Rough figures, taken from calculations and perturbed at random

formula & symmetry & case & functional & remark & result \\
\hline
anatase TiO2 & I41/amd & H interstitial with Al substituting for Ti as its nearest neighbour & approximate HSE06 & - & ε(+1/0) − E_V 0.03 eV \\
m-ZrO2 & - & Ti at a Zr site beside substitutional Ca on the Zr sublattice & approximate HSE06 & - & thermodynamic charge transition level (-2/-3) from the valence band 4.15 eV \\
4H-silicon carbide & - & complex of vanadium incorporated on the Si sublattice and Ge incorporated on the Si sublattice & approximate HSE06 hybrid DFT & - & trap level E_t − E_v (0/+) 1.15 eV \\
polar orthorhombic HfO2 & - & Sc_Hf-Ta_Hf pair & approximate HSE06 & - & +1/0 level relative to the VBM 0.28 eV \\
α-quartz SiO2 & P3221 & substitutional magnesium on the silicon sublattice next to a F_i interstitial & approximate HSE06 & Mg_Si–F_i(+2) can rearrange into a lower defect; the host may rearrange around Mg_Si–F_i(+2); Mg_Si–F_i(+1) can rearrange into a lower defect; the host may rearrange around Mg_Si–F_i(+1); Mg_Si–F_i can rearrange into a lower defect & +2/+1 charge-state transition energy above the VBM 0.75 eV \\
wurtzite BeO & - & Be vacancy & approximate HSE06 & - & energy of the -1/-2 transition above the valence band top 2.34 eV \\
zinc-blende ZnS & - & Cl_S-V_S pair & approximate HSE06 & the host may rearrange around Cl_S–v_S(0) & ε(+1/0) − E_V 2.58 eV \\
α-Al2O3 & - & substitutional C on the O sublattice paired with a F atom occupying an O site & approximate HSE06 & C_O–F_O(-1) has rearranged away from the named sites & transition level above valence band (0/-1) 4.94 eV \\
rock-salt MgO & - & substitutional Ti on the Mg site paired with a vacancy left by a missing Mg atom at nearest-neighbour distance & approximate HSE06 & - & +2/+1 charge-state transition energy above the VBM -0.23 eV \\
crystalline InGaZnO4, with Ga and Zn ordered in rows & - & W on In's site next to a vacancy of Zn & approximate HSE06 & - & transition level for +2/+1 relative to the VBM 0.07 eV \\
wurtzite AlN & - & Ga_Al substitution paired with an extra, interstitial nitrogen atom & approximate HSE06 & - & 0/-1 thermodynamic level (from VBM) 3 eV \\
hexagonal La2O3 & - & F occupying one O site next to Zr substituting for La & approximate HSE06 & - & transition level above valence band (+2/+1) 4.47 eV \\
C-type Y2O3 & - & 1NN complex of F substituting for O with the O_i defect & approximate HSE06 & the host may rearrange around F_O–O_i(+1); F_O–O_i(-1) has rearranged away from the named sites & ε(+1/-1) referenced to the valence band edge 0.85 eV \\
diamond & - & C atom at an interstitial site & approximate HSE06 & - & transition level above valence band (-1/-2) 4.89 eV \\